These calculated values have been blurred a little, so none is exact.

In the approximate r²SCAN description of Ga on Sn's site next to N on O's site in rutile SnO2 (P42/mnm) (remark: Ga_Sn–N_O(+3) has rearranged away from the named sites), the metastable charge-state transition level (2+/3+) referenced to the VBM is about 0.84 eV.
Approximate HSE06 metastable charge-state transition level (2+/3+) referenced to the VBM for the Ga_{Sn}-N_{O} associate in cassiterite (SnO₂) (remark: Ga_Sn–N_O(+3) has rearranged away from the named sites): about 2.71 eV.
Note that the approximate r²SCAN metastable charge-state transition level (0/1+) referenced to the VBM for the Si_{Hf}-Hᵢ associate in HfO₂ (Pca2₁, #29) is about 4.10 eV.
Property: metastable charge-state transition level (0/1+) referenced to the VBM; system: the Cl_{O}-F_{O} associate in α-Al₂O₃; approximate r²SCAN value: about 5.9 eV.
Estimated metastable charge-state transition level (4−/3−) referenced to the VBM for the Zr_{Hf}-V_{Hf} associate in HfO₂ (Pca2₁, #29) (remark: Zr_Hf–v_Hf(-4) may not be converged; Zr_Hf–v_Hf can rearrange into a lower defect) (approximate HSE06): about 2.18 eV.
The metastable charge-state transition level (0/1+) referenced to the VBM that approximate HSE06 assigns to Sn on Ge's site next to interstitial H in zinc-blende SiGe (F-43m, an ordered alloy) (remark: Sn_Ge–H_i(+1) can rearrange into a lower defect) is about 0.42 eV.
Here the metastable charge-state transition level (0/1+) referenced to the VBM for the Hᵢ-Hᵢ associate in zircon-type ZrSiO₄ is given by approximate HSE06 as about 2.8 eV.
At the approximate r²SCAN level, the metastable charge-state transition level (3−/2−) referenced to the VBM for the Zn_{Ga}-V_{Ga} associate in monoclinic Ga₂O₃ (remark: Zn_Ga–v_Ga(-3) may not be converged; Zn_Ga–v_Ga can rearrange into a lower defect) is about 1.28 eV.
Applied to Hf on La's site next to N on O's site in hexagonal La2O3 (P-3m1), approximate HSE06 gives the metastable charge-state transition level (0/1+) referenced to the VBM as 1.8 eV.
In this work, the metastable charge-state transition level (1−/0) referenced to the VBM for the F_{O}-Mg_{Ti} associate in anatase TiO₂ (I4₁/amd, #141) at the approximate r²SCAN level is 0.15 eV.
The metastable charge-state transition level (2+/3+) referenced to the VBM obtained with approximate HSE06 for C on O's site next to Cl on O's site in β-Ga2O3 (C2/m) is 2.1 eV.
Question: For the Mg_{Hf}-W_{Hf} associate in monoclinic HfO₂ (P2₁/c, #14) (remark: the host may rearrange around Mg_Hf–W_Hf(+2)), what is the metastable charge-state transition level (1+/2+) referenced to the VBM in approximate r²SCAN? Answer: 0.56 eV.
With the approximate r²SCAN functional, the metastable charge-state transition level (2+/3+) referenced to the VBM for S on O's site next to S on O's site in β-Ga2O3 (C2/m) works out to about -0.99 eV.
Density functional theory with approximate r²SCAN puts the metastable charge-state transition level (2−/1−) referenced to the VBM for N on O's site next to Sr on Hf's site in monoclinic HfO2 (P21/c) at about 1.7 eV.
With approximate HSE06, the metastable charge-state transition level (3−/2−) referenced to the VBM for Hf on Al's site next to Si on Al's site in α-Al2O3 (R-3c) is about 8.4 eV.
